ML-r²SCAN predicts that tetragonal CaRu2Mg4 (No. 136) has an absorptive part ε_2 of the interband dielectric function averaged from 800 to 2500 nm of 33.4.
ML-r²SCAN predicts that monoclinic Sc2Fe2NiPdPt2 (No. 12) has an absorptive part ε_2 of the interband dielectric function averaged from 800 to 2500 nm of 36.1.
ML-r²SCAN predicts that V2Mn3Ge (P63/mmc) has an absorptive part ε_2 of the interband dielectric function averaged from 800 to 2500 nm of 41.7.
ML-r²SCAN gives orthorhombic Y7Zn3InRu15 (No. 51) an absorptive part ε_2 of the interband dielectric function averaged from 800 to 2500 nm of 54.8.
ML-r²SCAN gives orthorhombic Mg8Ga3Sn2 (No. 65) an absorptive part ε_2 of the interband dielectric function averaged from 800 to 2500 nm of 22.9.
ML-r²SCAN predicts that La3Ga5Ni6Ge7 (Cmme) has an absorptive part ε_2 of the interband dielectric function averaged from 800 to 2500 nm of 35.6.
ML-r²SCAN predicts that orthorhombic Al13Cu14GePd6Rh2 (No. 47) has an absorptive part ε_2 of the interband dielectric function averaged from 800 to 2500 nm of 37.9.
ML-r²SCAN predicts that BaNiAl6 (P4/mmm) has an absorptive part ε_2 of the interband dielectric function averaged from 800 to 2500 nm of 30.6.
ML-r²SCAN gives orthorhombic Sc6S2In (No. 44) an absorptive part ε_2 of the interband dielectric function averaged from 800 to 2500 nm of 30.0.
ML-r²SCAN predicts that tetragonal ordered Cu19Te0.5S4.5 (No. 83) has an absorptive part ε_2 of the interband dielectric function averaged from 800 to 2500 nm of 26.0.
ML-r²SCAN predicts that orthorhombic Hf2LaAs2 (No. 62) has an absorptive part ε_2 of the interband dielectric function averaged from 800 to 2500 nm of 25.8.
ML-r²SCAN predicts that Hf3Si (Pm-3n) has an absorptive part ε_2 of the interband dielectric function averaged from 800 to 2500 nm of 44.0.
ML-r²SCAN gives Ba2Ca3AuAs4 (P-4m2) an absorptive part ε_2 of the interband dielectric function averaged from 800 to 2500 nm of 3.4.
ML-r²SCAN gives La3Rh8Au (R-3m) an absorptive part ε_2 of the interband dielectric function averaged from 800 to 2500 nm of 52.5.
ML-r²SCAN gives LaCuMo2Ge (Imm2) an absorptive part ε_2 of the interband dielectric function averaged from 800 to 2500 nm of 35.4.
ML-r²SCAN predicts that tetragonal Ga2ScRh3 (No. 123) has an absorptive part ε_2 of the interband dielectric function averaged from 800 to 2500 nm of 27.5.